Machine-learning estimates, not calculations

formula, theory, remark, work of separation W_sep [J/m²]
α-Ti2Se(100)/face-centered cubic actinium(111), ML-r2SCAN+rVV10, -, 2.1
Pmmn Cu3Al(100) on Cmce Ga(001), ML-r2SCAN+rVV10, -, 2.1
cubic PdCu3(111)/cuprite cuprous oxide (111), ML-r2SCAN+rVV10, this method failed a lab check: work of separation, 2.1
Pm-3m NbO(110) on Im-3m Na(110), ML-r2SCAN+rVV10, -, 0.8
Pm-3m ScAl3(111) on Pm-3m YPt3(111), ML-r2SCAN+rVV10, -, 3.9
cubic zirconium dodecaboride (111)/cubic TmAu(111), ML-r2SCAN+rVV10, -, 3.7
tetragonal cobalt distannide (101)/orthorhombic Ru5Si3(010), ML-r2SCAN+rVV10, -, 2.6
C15 PrPt2(100)/hexagonal AuSn(10-10), ML-r2SCAN+rVV10, -, 2.4
orthorhombic barium zinc oxysulfide (001)/tetragonal lead chlorofluoride (001), ML-r2SCAN+rVV10, -, 0.5
Im-3m Na(110) on R-3m B6P(10-11), ML-r2SCAN+rVV10, this method failed a lab check: work of separation, 1.8
cubic indium phosphide (110)/B3 aluminum antimonide (100), ML-r2SCAN+rVV10, -, 1.2
face-centered cubic platinum(110)/tetragonal CZTSe(100), ML-r2SCAN+rVV10, this method failed a lab check: work of separation, 2.5
rhombohedral Ba3As2O8(01-12)/rhombohedral KErS2(10-14), ML-r2SCAN+rVV10, -, 0.6
Fd-3m YNi2(111) on Pm-3m Ti3AlN(111), ML-r2SCAN+rVV10, -, 3.2
P42/mnm FeF2(001) on F-43m YNiBi(100), ML-r2SCAN+rVV10, -, 1.7
tetragonal tin monoxide (001)/orthorhombic perovskite calcium manganite (010), ML-r2SCAN+rVV10, -, 0.9